Surrogate-model predictions

Crystal & Symmetry & Case & Functional & Remark & Result \\
\hline
θ-Al$_{2}$O$_{3}$ & C2/m, #12 & Na-Ag pair ($\mathrm{Na_{Al}}$–$\mathrm{Ag_{Al}}$) & ML-estimated DFT-HSE06 & shallow levels aren't counted & acceptor ionization energy (0/−1) 1.4 eV \\
4H-SiC & P63mc & B on Si's site next to Bi on Si's site & surrogate DFT-HSE06 & - & binding energy of the complex (($\mathrm{B_{Si}}$-$\mathrm{Bi_{Si}}$) (q = -2) from $\mathrm{B_{Si}}$ (q = -1) + $\mathrm{Bi_{Si}}$ (q = -1), positive = bound) 0 eV \\
monoclinic HfO$_{2}$ & - & interstitial Cr ($\mathrm{Cr_{i}}$) diffusion, q=+1 & surrogate DFT-r2SCAN & - & migration barrier 2.9 eV \\
ordered Hf$_{0.5}$Zr$_{0.5}$O$_{2}$ & Pc, #7 & C-As pair ($\mathrm{C_{Hf}}$–$\mathrm{As_{Zr}}$), ordered alloy & ML-predicted DFT-HSE06 & - & binding energy of the complex (($\mathrm{As_{Zr}}$-$\mathrm{C_{Hf}}$) (q = +1) from $\mathrm{As_{Zr}}$ (q = +1) + $\mathrm{C_{Hf}}$ (q = 0), positive = bound) 0.97 eV \\
GaN & - & Sc-Ag pair ($\mathrm{Sc_{Ga}}$–$\mathrm{Ag_{Ga}}$) & surrogate DFT-HSE06 & - & binding energy of the complex (neutral pair from neutral constituents, positive = bound) 0.08 eV \\
alpha-quartz SiO$_{2}$ & P3$_{2}$21, #154 & Na-Se pair ($\mathrm{Na_{i}}$–$\mathrm{Se_{O}}$) & surrogate DFT-HSE06 & - & binding energy of the complex (($\mathrm{Se_{O}}$-$\mathrm{Na_{i}}$) (q = +3) from $\mathrm{Se_{O}}$ (q = +2) + $\mathrm{Na_{i}}$ (q = +1), positive = bound) -1.61 eV \\